Machine-learning estimates, not calculations

4H-SiC, P on interstitial sites in charge state +1 by ML-r2SCAN => migration barrier 1.76 eV